Surrogate-model predictions (not simulated directly)

We ran ML-r2SCAN+rVV10 on GeSi2S5 in P-1, no. 2 and found that its cohesive energy is 4.24 eV/atom.